Tm$_{2}$UAs$_{6}$Pd$_{3}$ (P-1, No. 2) | ML-HSE (remark: 4f levels left out) | predicted electronic band gap: 0.00 eV
MgIn$_{2}$SnN$_{4}$ (Pc, No. 7), phosphorus at the nitrogen position (P$_{N}$) | ML-r2SCAN+rVV10 with HSE06 band edges (remark: further charges may be stable) | (-1/0) level relative to the valence band maximum: 2.34 eV
In$_{0.125}$Ga$_{0.875}$As$_{0.4375}$P$_{0.5625}$/AlAs$_{0.25}$P$_{0.75}$ heterojunction (substrate: GaAs$_{0.19}$P$_{0.81}$(110)) | ML-HSE06 + SOC (remark: this method failed a lab check) | conduction band offset of the second layer with respect to the first layer: -0.43 eV
K$_{2}$Li$_{12}$Te$_{7}$ (P-3, No. 147) | an ML model of a calculation of effective masses (r2SCAN on HSE06's structure, without spin-orbit coupling) | average hole effective mass: 0.86 m0
AgAlCr4Te8 (Imm2), neutral Ag vacancy, Ag-rich | ML-r2SCAN+rVV10 | defect formation enthalpy ΔH$_{f}$: 0.34 eV
orthorhombic CaAg(001) on cubic HfO$_{2}$(110), coincidence cell 2 | ML-r2SCAN+rVV10 with HSE06 band edges (remark: this method failed a lab check) | barrier height Φ$_{Bn}$: 1.03 eV
In0.1875Ga0.8125As0.25Sb0.75/GaAs0.625P0.375 on GaAs0.5P0.5(110) | ML-HSE06 + SOC (remark: this method failed a lab check) | conduction band offset of the second layer with respect to the first layer: 0.59 eV
C$_{4}$H$_{6}$N$_{2}$O$_{7}$SSr (P-1, No. 2), neutral oxygen monovacancy (V$_{O}$), O-rich regime | ML-r2SCAN+rVV10 | defect formation enthalpy ΔH$_{f}$: 2.68 eV
β-Al$_{0.75}$Ga$_{1.25}$O$_{3}$/β-Al$_{1.5}$Ga$_{0.5}$O$_{3}$ heterojunction (substrate: β-Al$_{1.25}$In$_{0.5}$Ga$_{0.25}$O$_{3}$(−201)) | an ML model of a dielectric-dependent hybrid + SOC (remark: this method failed a lab check) | valence band offset of the first layer with respect to the second layer: 0.26 eV
CaTa$_{2}$Si$_{4}$O$_{14}$ (Cm, No. 8) | ML-r²SCAN | ion-clamped dielectric constant (r²SCAN): 3.02
Pt$_{2}$Ni/ZnO(000-1) stack | ML-r²SCAN | areal energy density of the interface: 1.61 J/m2
amorphous Al$_{0.6}$Pr$_{0.4}$O$_{1.5}$ on GaN | ML-r2SCAN with hybrid band edges (remark: a learned potential made the glass; this method failed a lab check; 4f levels left out) | conduction band offset (CBO, the insulator relative to the semiconductor): 2.07 eV